# Estimates from a network trained on simulations for real and hypothetical materials

compound	functional	remark	n-type Schottky barrier height [eV]
Ru2Si in contact with β-Ga2O3 (100)	ML-r2SCAN with HSE06 band edges	this method failed a lab check	0.42
TaPt3 on H-terminated diamond(110)	ML-r2SCAN with HSE06 band edges	this method failed a lab check	4.91
CoGa3 in contact with ZnO (10-10)	ML-r2SCAN with HSE06 band edges	this method failed a lab check	-0.08
TaCo2Ga on Si(111)	ML-r2SCAN with HSE06 band edges	this method failed a lab check	0.48
BeCu in contact with GaP (110)	ML-r2SCAN with HSE06 band edges	this method failed a lab check	1.20
Pt2Ge in contact with InGaAs2 (001)	ML-r2SCAN with HSE06 band edges	this method failed a lab check	0.06
VPt in contact with Si (110)	ML-r2SCAN with HSE06 band edges	this method failed a lab check	0.65
Ho in contact with AlN (000-1)	ML-r2SCAN with HSE06 band edges	this method failed a lab check; 4f levels left out	1.97
NiSb2 in contact with InP (001)	ML-r2SCAN with HSE06 band edges	this method failed a lab check	0.50
NbIr in contact with α-Ga2O3 (0001)	ML-r2SCAN with HSE06 band edges	this method failed a lab check	0.54
Cd on ZnO(000-1)	ML-r2SCAN with HSE06 band edges	this method failed a lab check	0.74
BaSi6 in contact with Si (110)	ML-r2SCAN with HSE06 band edges	this method failed a lab check	0.66